Properties predicted by machine learning for materials that may not exist (not calculations):

ML-DFT-r2SCAN run on W5RuGa4 (P4/mmm) finished: estimated energy gap = 0.00 eV